# Values estimated by a neural network

ML-r2SCAN+U run on monoclinic Cl7 Co1 Cs3 (P21/c), (010) surface plane finished: surface energy σ = 0.14 J/m^2
ML-DFT (r2SCAN) run on tetragonal Co1 Ga1 Hf2 Sn1 (I4/m) finished: bulk modulus B = 124 GPa
ML-r2SCAN+rVV10 with HSE06 band edges run on Ta(110) on top of La-terminated La2SiO5(010) finished: electron barrier height = 1.79 eV
ML-DFT (r2SCAN) run on Li5BeVSiO8 (P-42m) finished: static dielectric constant κ = 6.7
ML-DFT-PBEsol run on hexagonal Ac1 Co1 Pt4 (P-6m2), (30-31) surface plane finished: surface energy σ = 1.78 J/m^2
ML-DFT (r2SCAN) run on interface between crystalline NbGaC2 and ZrO2, with 2 interfacial O atoms per nm² (remark: a learned potential made the glass) finished: ideal work of separation with unrelaxed surfaces = 3.40 J/m^2
ML-hybrid DFT (HSE06) run on non-crystalline Y0.44Si0.32La0.24O0.83N0.553 (remark: a learned potential made the glass) finished: predicted electronic band gap taking tail states into account = 3.74 eV
ML-DFT (r2SCAN) run on La2Ag3Zn2 (Cmcm) finished: ΔEf = -0.28 eV per atom
ML-r2SCAN+rVV10 run on non-crystalline 60SnO2–25ZnO–15SiO2 (mol%) (remark: a learned potential made the glass) finished: E-modulus = 110 GPa
ML-r2SCAN with HSE06 band edges run on orthorhombic Ag1 P1 S1 (Pnma), O replacing S (O_{S}), defect formation energy minimized over growth conditions (remark: further charges may be stable) finished: ΔHf (EF = E_VBM + Eg/2) = 0.70 eV
ML-hybrid DFT (HSE06) run on monoclinic Ba3 Ca2 Ge2 N6 (C2/c), (010) surface plane, from the bulk band edges finished: VBM depth below vacuum = 2.56 eV
ML-HSE06 with spin–orbit coupling run on MgTe/Zn0.5Cd0.3125Mg0.1875Te interface, (001) orientation, at the in-plane lattice constant of CdTe (remark: this method failed a lab check) finished: valence-band offset (MgTe minus Zn0.5Cd0.3125Mg0.1875Te) = -0.67 eV
ML-DFT (r2SCAN) run on crystalline Zr3WN4 on amorphous HfO2 (remark: a learned potential made the glass; this method failed a lab check) finished: EWF = 3.95 eV
ML-DD-RSH-CAM run on orthorhombic Ag1 La1 S1 Se2 Sr1 (Cmcm), Se vacancy (V_{Se}) (remark: further charges may be stable) finished: (+/0) donor level above the valence band = 1.73 eV
ML-DFT (r2SCAN) run on orthorhombic Ac2 Al1 P3 (Pnma) finished: static dielectric constant κ = 22.8
ML-r2SCAN+rVV10 run on tetragonal As2 Ba2 O1 Sr2 (I4/mmm), (116) surface plane, from the bulk band edges finished: VBM depth below vacuum = 2.71 eV
ML-DFT (r2SCAN) run on Nb2FeOsSb2 (P-4m2) finished: me* = 0.36 m₀
ML-hybrid DFT (HSE06) run on cubic Ba1 Ho2 O4 (Fd-3m) finished: static dielectric constant κ = 14.8
ML-r2SCAN with HSE06 band edges run on orthorhombic La2 S5 Sn1 (Pbam), Cl replacing S (Cl_{S}) (remark: further charges may be stable) finished: (+/0) donor level above the valence band = 0.53 eV
ML-r2SCAN+rVV10 run on orthorhombic PtGe(001)/cubic Ar(111) interface (remark: this method failed a lab check) finished: interfacial work of separation = 0.15 J/m^2
ML-r2SCAN+rVV10 run on RuAl(110)/monolayer MoSSe (Se side down) junction finished: work of separation without relaxation = 1.33 J/m^2
ML-r2SCAN+rVV10 run on triclinic C7H9Cl2AlN (P-1) finished: me* = 7.7 m₀
ML-r2SCAN+rVV10 run on monoclinic ZnSiO3(110)/tetragonal AlInAs2(001) [zincblende (100)] interface (remark: this method failed a lab check) finished: interfacial work of separation = 0.61 J/m^2
ML-r2SCAN+rVV10 run on rhombohedral Ca1 Ga3 Rh3 Sr3 Y2 (R3m) finished: shear modulus μ = 12.1 GPa